Surrogate-model predictions for real and hypothetical materials (not simulated directly):

amorphous Al0.5Lu0.5O0.33N0.78/Si3Ge / ML-r2SCAN with hybrid band edges (remark: a learned potential made the glass; this method failed a lab check) / electron barrier: 1.2 eV